Machine-learning estimates, not calculations

{"formula": "Pnma cobalt monoboride (001) deposited on Fm-3m hafnium dodecaboride (111)", "xc": "ML-predicted r2SCAN+rVV10", "work of separation per unit area [J m⁻²]": 5.4}
{"formula": "P6_3/mmc thallium(10-10) deposited on P2_1 ditellurium pentoxide (001)", "xc": "ML-predicted r2SCAN+rVV10", "remark": "this method failed a lab check: work of separation", "work of separation per unit area [J m⁻²]": 1}
{"formula": "P6_3/mmc PtSn(10-11) deposited on Fm-3m indium monotelluride (110)", "xc": "ML-predicted r2SCAN+rVV10", "work of separation per unit area [J m⁻²]": 1.5}
{"formula": "C2/c Al2Ge2O7(100) deposited on Pnma SrCaSi(001)", "xc": "ML-predicted r2SCAN+rVV10", "work of separation per unit area [J m⁻²]": 2.4}
{"formula": "I4/mmm tin(IV) fluoride (001) deposited on R3m molybdenum disulfide (0001)", "xc": "ML-predicted r2SCAN+rVV10", "work of separation per unit area [J m⁻²]": 0.2}
{"formula": "Fm-3m indium monotelluride (111) deposited on Pna2_1 cadmium diphosphide (100)", "xc": "ML-predicted r2SCAN+rVV10", "remark": "this method failed a lab check: work of separation", "work of separation per unit area [J m⁻²]": 0.7}
{"formula": "Fm-3m calcium(111) deposited on Im-3m vanadium(110)", "xc": "ML-predicted r2SCAN+rVV10", "work of separation per unit area [J m⁻²]": 2.2}
{"formula": "Pnma tin selenide (100) deposited on P-3m1 Ge2As2Te5(0001)", "xc": "ML-predicted r2SCAN+rVV10", "work of separation per unit area [J m⁻²]": 0.3}
{"formula": "R-3m sodium yttrium sulfide (0001) deposited on C2/m yttrium disilicate (110)", "xc": "ML-predicted r2SCAN+rVV10", "work of separation per unit area [J m⁻²]": 0.7}
{"formula": "F-43m VFeSb(110) deposited on F-43m boron arsenide (110)", "xc": "ML-predicted r2SCAN+rVV10", "work of separation per unit area [J m⁻²]": 2.2}
{"formula": "rhenium(0001) coating on tantalum pentoxide (110)", "xc": "ML-predicted r2SCAN+rVV10", "remark": "this method failed a lab check: a work of adhesion's change between two substrates", "interface separation energy [J m⁻²]": 1.6}
{"formula": "Fddd titanium disilicide (010) deposited on R3m molybdenum disulfide (0001)", "xc": "ML-predicted r2SCAN+rVV10", "remark": "this method failed a lab check: work of separation", "work of separation per unit area [J m⁻²]": 0.5}
{"formula": "Pm-3m FeCo(110) deposited on P6_3/mcm Hf5Ge3(10-10)", "xc": "ML-predicted r2SCAN+rVV10", "work of separation per unit area [J m⁻²]": 4.4}
{"formula": "P4_2/mnm V8N(110) deposited on Pm-3m potassium zinc fluoride (110)", "xc": "ML-predicted r2SCAN+rVV10", "remark": "this method failed a lab check: work of separation", "work of separation per unit area [J m⁻²]": 1.8}
{"formula": "osmium(0001) coating on sodium chloride (110)", "xc": "ML-predicted r2SCAN+rVV10", "remark": "this method failed a lab check: a work of adhesion's change between two substrates", "interface separation energy [J m⁻²]": 0.6}
{"formula": "R-3m PdCoO2(0001) deposited on I4/mmm Ca4Bi2O(001)", "xc": "ML-predicted r2SCAN+rVV10", "remark": "this method failed a lab check: work of separation", "work of separation per unit area [J m⁻²]": 2.7}
{"formula": "I4_1/amd tin(101) deposited on F-43m silicon carbide (100)", "xc": "ML-predicted r2SCAN+rVV10", "remark": "this method failed a lab check: work of separation", "work of separation per unit area [J m⁻²]": 3.3}
{"formula": "Pm-3n Nb3Pt(100) deposited on P2_1/m hafnium triselenide (001)", "xc": "ML-predicted r2SCAN+rVV10", "remark": "this method failed a lab check: work of separation", "work of separation per unit area [J m⁻²]": 2.3}
{"formula": "P6_3mc gallium nitride (10-10) deposited on R-3c lanthanum aluminate (0001)", "xc": "ML-predicted r2SCAN+rVV10", "work of separation per unit area [J m⁻²]": 1.7}
{"formula": "Fm-3m copper(100) deposited on Fm-3m lead sulfide (100)", "xc": "ML-predicted r2SCAN+rVV10", "remark": "this method failed a lab check: work of separation", "work of separation per unit area [J m⁻²]": 1.4}
{"formula": "P63/mmc Cd(10-11) on I4/mmm NbPd3(001)", "xc": "ML-predicted r2SCAN+rVV10", "work of separation per unit area [J m⁻²]": 2.9}
{"formula": "Pm-3m NdCd(100) deposited on Fd-3m LaRu2(111)", "xc": "ML-predicted r2SCAN+rVV10", "work of separation per unit area [J m⁻²]": 2.8}
{"formula": "I4/mmm zirconium dihydride (101) deposited on P-3m1 zirconium diselenide (0001)", "xc": "ML-predicted r2SCAN+rVV10", "remark": "this method failed a lab check: work of separation", "work of separation per unit area [J m⁻²]": 0.8}
{"formula": "Immm RbO(011) deposited on R-3m RbTbSe2(10-14)", "xc": "ML-predicted r2SCAN+rVV10", "work of separation per unit area [J m⁻²]": 0.5}